Neural-network predictions:

V3CrIr4 (Cmmm), (130) surface by ML-RPBE => RPBE-calculated nitrogen adsorption energy ΔE_N* -1.4 eV
Pb16Ti15RuO48 (I4/mmm), (105) surface by ML-RPBE => RPBE-calculated carbon adsorption energy ΔE_C* 3.7 eV
NaMg4Te4I (P213), (100) surface by ML-RPBE => RPBE-calculated oxygen adsorption energy ΔE_O* 0.7 eV
orthorhombic yttrium orthoaluminate (YAlO$_{3}$) (Pnma), (100) surface by an ML model of the study of adsorption in HSE06 (starting from r2SCAN's structures) => HSE06 adsorption energy of OH 1.0 eV
trigonal Cu$_{2}$ScAlO$_{4}$(0001) (P3) by ML-RPBE => RPBE-calculated oxygen adsorption energy ΔE_O* 1.8 eV
orthorhombic Ag$_{2}$Pt$_{3}$P$_{3}$(116) (Immm) by ML-RPBE => RPBE-calculated adsorption energy E$_{ads}$ for COOH -0.5 eV
monoclinic Mg$_{2}$Sn$_{2}$Sb$_{3}$As(20$\bar{1}$) (C2) by ML-r2SCAN => CO adsorption energy (r2SCAN) -0.6 eV
cubic magnesia (MgO) (Fm$\bar{3}$m), (100) surface by an ML model of the study of adsorption in HSE06 (starting from r2SCAN's structures) => ΔE_H* (HSE06) 2.1 eV
rhombohedral NaZr$_{2}$TaIn$_{2}$S$_{2}$(0001) (R$\bar{3}$m) by an ML model of the study of adsorption in HSE06 (starting from r2SCAN's structures) => ΔE_H* (HSE06) 0.0 eV
Ca2CdP2 (Cmc21), (010) surface by an ML model of the study of adsorption in HSE06 (starting from r2SCAN+rVV10's structures) => ΔE_O* (HSE06) 0.0 eV
orthorhombic W$_{3}$FeB$_{3}$(130) (Cmcm) by ML-r2SCAN => meta-GGA (r2SCAN) adsorption energy for *H -0.9 eV
tetragonal Ga$_{2}$SiTe(110) (I$\bar{4}$2d) by ML-r2SCAN => meta-GGA (r2SCAN) adsorption energy for *H -0.2 eV
tetragonal Tm$_{2}$Au$_{2}$In(310) (P4/mbm) by ML-r2SCAN => OOH adsorption energy (r2SCAN) 1.5 eV
ZrCu2Cr2 (P-3m1), (10-11) surface by ML-RPBE => RPBE-calculated hydrogen adsorption energy ΔE_H* -0.6 eV
rhombohedral Pd$_{2}$Pt$_{5}$Hg$_{2}$Bi$_{4}$Te$_{2}$(20$\bar{2}$5) (R$\bar{3}$m) by ML-RPBE => RPBE-calculated nitrogen adsorption energy ΔE_N* 1.7 eV
cubic Ag$_{7}$Pt(111) (Fm$\bar{3}$m) by an ML model of the study of adsorption in HSE06 (starting from r2SCAN's structures) => HSE06 adsorption energy of CO -1.2 eV
orthorhombic ThGa(010) (Cmcm) by ML-RPBE => RPBE-calculated nitrogen adsorption energy ΔE_N* -1.5 eV
Sr9AlGa7P14 (F-43m), (110) surface by ML-RPBE => RPBE-calculated adsorption energy E$_{ads}$ for COOH -0.9 eV
orthorhombic SrCaAu$_{2}$As$_{2}$(110) (Pnnm) by ML-RPBE => RPBE-calculated hydrogen adsorption energy ΔE_H* 0.1 eV
orthorhombic Hf$_{2}$Np$_{4}$Zn$_{6}$In$_{3}$(001) (Pmm2) by ML-r2SCAN => NH$_{3}$ adsorption energy (r2SCAN) -1.0 eV
Ta2Ga3C4 (P63/mmc), (0001) surface by ML-RPBE => RPBE-calculated hydrogen adsorption energy ΔE_H* -0.3 eV
La2Se3 (C2/m), (001) surface by ML-BEEF-vdW, on RPBE's structures => ΔE_OH* (BEEF-vdW) 0.4 eV
cubic MnTaGa$_{2}$(110) (Fm$\bar{3}$m) by ML-RPBE => RPBE-calculated hydrogen adsorption energy ΔE_H* -0.3 eV
orthorhombic ScTi$_{2}$Al$_{4}$Au(150) (Cmc2$_{1}$) by ML-RPBE => RPBE-calculated nitrogen adsorption energy ΔE_N* -2.0 eV
Sc4Se4S (I4/m), (101) surface by an ML model of the study of adsorption in HSE06+D4 (starting from r2SCAN's structures) => H adsorption energy (HSE06+D4) -0.1 eV
cubic LaHf$_{3}$BN$_{3}$(100) (Pm$\bar{3}$m) by ML-RPBE => RPBE-calculated adsorption energy E$_{ads}$ for CO -1.7 eV
hexagonal Sc$_{2}$Co$_{3}$Si(10$\bar{1}$1) (P6$_{3}$/mmc) by ML-RPBE => RPBE-calculated adsorption energy E$_{ads}$ for OOH 1.8 eV
MnCoCu6Ni6O16 (P4/nmm), (001) surface by ML-r2SCAN => meta-GGA (r2SCAN) adsorption energy for *H -1.4 eV
hexagonal FeCo$_{6}$Zn(11$\bar{2}$0) (P$\bar{6}$m2) by ML-RPBE => RPBE-calculated chlorine adsorption energy ΔE_Cl* -1.3 eV
hexagonal HfNiAs(10$\bar{1}$4) (P$\bar{6}$m2) by an ML model of the study of adsorption in HSE06 (starting from r2SCAN's structures) => ΔE_H* (HSE06) -1.0 eV
monoclinic La$_{6}$NiAu$_{2}$(100) (P2$_{1}$/c) by ML-RPBE => RPBE-calculated adsorption energy E$_{ads}$ for SH -2.3 eV
tetragonal Co$_{5}$Ga$_{4}$(301) (I4/mmm) by ML-RPBE => RPBE-calculated adsorption energy E$_{ads}$ for OH 0.0 eV